Compound  Space group  Theory  Refractive index at 589 nm
monoclinic MgSn4O8  Pc  ML-r2SCAN+U shifted to the HSE06 gap  2.24
orthorhombic Rb2UAs2O9  Pmmn  ML-r2SCAN shifted to the HSE06 gap  1.68